Compound, Symmetry, System, Theory, Remark, Result
"orthorhombic WTe2 (001) contact on rhombohedral Al2O3 (11-23), lattice match 2", -, -, ML-r2SCAN+rVV10 with HSE06 band edges, this method failed a lab check, Φ_Bn 5.54 eV
Na2Tm3Sn4S10, P4/nmm, -, ML-r2SCAN+rVV10, -, bare plasma frequency ω_pl 2.62 eV
Ba7In10La2O25, #60, interstitial O (O(i)), ML-r2SCAN with HSE06 band edges, further charges may be stable, (1-/0) thermodynamic transition level above the valence band edge 1.55 eV
a-C (ρ = 2.957 g/cm³), -, -, ML-r2SCAN+rVV10, a learned potential made the glass, E-modulus 631 GPa
Ga2Mg2N4Sr, #83, -, ML-r2SCAN+rVV10, -, compression modulus 133 GPa
AlGaSb2, I-42d, "Ga and Al on each other's sites, charge: 0", ML-r2SCAN+rVV10, -, antisite pair formation energy (nearby sites) 0.02 eV
CaGe2O6Sn, #61, -, ML-DFT-r2SCAN, -, estimated E_gap 2.73 eV
Co4Ga2NbV, #166, -, ML-DFT-r2SCAN, -, estimated E_gap 0.00 eV
GeMnS6Sb2, #146, -, ML-DFT-r2SCAN, -, electron effective mass 0.80 m_e
amorphous Ta50Si40Mg10 oxide, -, -, ML-r2SCAN with HSE06's shift, a learned potential made the glass; this method failed a lab check, estimated Tauc gap 5.00 eV
Be2Ga4Si4Te2Se7, P-3m1, -, ML-r2SCAN+rVV10, -, modulus of elasticity in shear 22.7 GPa
junction between GaAs and AlAsSb (Sb content 56.25%) on a (001) GaAs substrate, -, -, ML-HSE06 with spin–orbit coupling, this method failed a lab check, E_c(AlAs0.4375Sb0.5625) - E_c(GaAs) 0.01 eV
AlSb3Sr3, #64, S on the Sb site (S(Sb)), ML-r2SCAN+rVV10 with HSE06 band edges, further charges may be stable, (0/1+) thermodynamic transition level above the valence band edge 0.99 eV
MoSe2, #194, Au on the Mo site (Au(Mo)), ML-r2SCAN+rVV10 with HSE06 band edges, further charges may be stable, (1-/0) thermodynamic transition level above the valence band edge 0.63 eV
Zr in Ta at 550 K, -, -, ML-DFT-r2SCAN, -, GB segregation free energy -0.54 eV
P4Th5Zr, #47, (001) surface plane, ML-DFT-r2SCAN, -, γ_surf 1.12 J/m²